Estimates, from a fitted model

Columns: ML-estimated fundamental band gap [eV]; ML-estimated bulk modulus [GPa]; ML-estimated enthalpy of formation from the elements [eV atom⁻¹]; ML-estimated Debye temperature θ_D [K]
Ca2HfO6W is 1.3 167 -3.1 461
Ba2ZrTe2S2 is 0.9 49.1 -2.0 213
In2FeS3.62Se0.38 is 1.3 54 -0.69 253
CsSbMoO6 is 3.0 75 -1.9 327
WSO is 1.9 99 -1.4 313
K5Ca3SnIn2As7 is 1.2 32.8 -0.76 227
RbH2Br3O9 is 5.2 17.7 -0.45 228
Rb4PbI6 is 3.2 10.0 -1.4 103